Machine-learning estimates, not calculations

diamond cubic Si in Fd-3m, Au on the Si site paired with Au at a Si site by ML-predicted HSE06 -> association energy for Au_Si(-1) + Au_Si(0) → Au_Si–Au_Si(-1) 1.57 eV
AlN in P63mc, I interstitial in the -1 charge state, wurtzite by estimated r2SCAN -> kinetic barrier to long-range diffusion 1.28 eV
wurtzite GaN, Sc on Ga's site next to Se on N's site by surrogate HSE06 -> fixed-charge binding energy for Sc_Ga(0) + Se_N(+1) → Sc_Ga–Se_N(+1) -0.03 eV
B3 AlAs, chlorine at an arsenic site paired with substitutional scandium on the aluminum sublattice by ML-estimated HSE06 (remark: shallow levels aren't counted) -> ε(+1/0) measured down from the conduction band edge 0.73 eV
diamond, Mn_i [+3] by ML-predicted r2SCAN -> kinetic barrier to long-range diffusion 2.73 eV
rutile TiO2, complex of Ga on the Ti sublattice and the Br_O substitutional defect at nearest-neighbour separation by surrogate HSE06 -> binding energy with pair and constituents neutral 3.46 eV
cubic BAs, carbon atom occupying an arsenic site next to gallium at a boron site by surrogate HSE06 -> charge-neutral pair binding energy 0.46 eV
bixbyite Sc2O3, interstitial H adjacent to a single Ca atom replacing Sc by estimated HSE06 (remark: shallow levels aren't counted) -> thermodynamic 0/-2 level above the valence band 4.1 eV